Machine-learning estimates, not calculations

crystal & method & remark & result \\
\hline
Ga(010) on Mo2N(100) (anti-anatase structure) & estimated r2SCAN+rVV10 & this method has passed no lab check, and failed one on pairs that react & separation work 2.7 J m⁻² \\
V (110) [Im-3m]/Ba$_2$PbO$_4$ (001) [I4/mmm] stack & estimated r2SCAN+rVV10 & this method failed a lab check: work of separation & ideal work of separation (W$_{sep}$) 3.2 J m⁻² \\
Fm-3m Pt(111) on Cmcm Ca3VN3(100) & estimated r2SCAN+rVV10 & this method failed a lab check: work of separation & ideal work of separation (W$_{sep}$) 2.1 J m⁻² \\
ScNi$_2$ (111) [Fd-3m]/HgIn (10-14) [R-3m] stack & estimated r2SCAN+rVV10 & - & ideal work of separation (W$_{sep}$) 2.5 J m⁻² \\
Al (111) [Fm-3m]/Nd$_2$O$_2$Se (01-11) [P-3m1] stack & estimated r2SCAN+rVV10 & this method failed a lab check: work of separation & ideal work of separation (W$_{sep}$) 0.9 J m⁻² \\
TaB (010) [Cmcm]/SrTiO$_3$ (110) [Pm-3m] stack & estimated r2SCAN+rVV10 & this method failed a lab check: work of separation & ideal work of separation (W$_{sep}$) 2.8 J m⁻² \\
Ti$_2$GaN (0001) [P6$_3$/mmc]/Al (100) [Fm-3m] stack & estimated r2SCAN+rVV10 & - & ideal work of separation (W$_{sep}$) 4.1 J m⁻² \\
TiSi$_2$ (010) [Cmcm]/YSF (10-10) [P6$_3$/mmc] stack & estimated r2SCAN+rVV10 & this method failed a lab check: work of separation & ideal work of separation (W$_{sep}$) 1.1 J m⁻² \\
Na (110) [Im-3m]/Li$_3$Sb (110) [Fm-3m] stack & estimated r2SCAN+rVV10 & this method failed a lab check: work of separation & ideal work of separation (W$_{sep}$) 0.6 J m⁻² \\
Fm-3m TaN(100) on Fd-3m Y2Ti2O7(100) & estimated r2SCAN+rVV10 & this method failed a lab check: work of separation & ideal work of separation (W$_{sep}$) 1.7 J m⁻² \\
NbO (100) [Pm-3m]/HfGe$_2$ (010) [Cmcm] stack & estimated r2SCAN+rVV10 & - & ideal work of separation (W$_{sep}$) 3.5 J m⁻² \\
HfB$_2$ (0001) [P6/mmm]/PtSb (10-10) [P6$_3$/mmc] stack & estimated r2SCAN+rVV10 & - & ideal work of separation (W$_{sep}$) 3.4 J m⁻² \\
RuAl (100) [Pm-3m]/Ti$_5$Te$_4$ (100) [I4/m] stack & estimated r2SCAN+rVV10 & - & ideal work of separation (W$_{sep}$) 3.2 J m⁻² \\
ZnCN$_2$ (100) [I-42d]/BeO (10-10) [P6$_3$mc] stack & estimated r2SCAN+rVV10 & - & ideal work of separation (W$_{sep}$) 0.7 J m⁻² \\
Bi (0001) in contact with O-ended PdCoO$_2$ (0001) & estimated r2SCAN+rVV10 & this method has passed no lab check, and failed one on pairs that react & separation work 1.5 J m⁻² \\
NbN (100) [Fm-3m]/Ag$_2$F (01-11) [P-3m1] stack & estimated r2SCAN+rVV10 & - & ideal work of separation (W$_{sep}$) 2.2 J m⁻² \\